Estimates for ideal, clean interfaces

surrogate r²SCAN+rVV10 gives Pm-3m MgAu(110) on I4/mcm Ta2Si(211) a work of separation per unit area of 2.53 J m⁻². surrogate r²SCAN+rVV10 gives a LiGa(111)/Pt(110) stack a work of separation per unit area of 3.97 J m⁻². surrogate r²SCAN+rVV10 gives a BaCeO3(001)/ZnSnSb2(110) stack a work of separation per unit area of 1.15 J m⁻². surrogate r²SCAN+rVV10 predicts that Imm2 Cu2GeTe3(121) on I4/mcm W5Si3(110) has a work of separation per unit area of 2.45 J m⁻². surrogate r²SCAN+rVV10 predicts that a Hf5Te4(110)/hexagonal GaN(11-20) stack (remark: this method failed a lab check: work of separation) has a work of separation per unit area of 1.34 J m⁻². surrogate r²SCAN+rVV10 predicts that Im-3m Nb(111) on Fm-3m CaF2(111) (remark: this method failed a lab check: work of separation) has a work of separation per unit area of 1.01 J m⁻². surrogate r²SCAN+rVV10 predicts that Pm-3m SrMg(100) on Fm-3m TiC(100) has a work of separation per unit area of 1.87 J m⁻². surrogate r²SCAN+rVV10 predicts that a PdGa(100)/rhombohedral Al2O3(01-12) stack (remark: this method failed a lab check: work of separation) has a work of separation per unit area of 1.22 J m⁻². surrogate r²SCAN+rVV10 predicts that a WTe2(001)/TiRu(110) stack has a work of separation per unit area of 1.73 J m⁻². surrogate r²SCAN+rVV10 predicts that Pnma SrNbO3(010) on Im-3m Cr(100) has a work of separation per unit area of 3.62 J m⁻². surrogate r²SCAN+rVV10 predicts that a NbPd3(001)/Zr2Ni(110) stack has a work of separation per unit area of 4.14 J m⁻². surrogate r²SCAN+rVV10 predicts that a Ti2GaC(0001)/Si(100) stack (remark: this method failed a lab check: work of separation) has a work of separation per unit area of 3.87 J m⁻².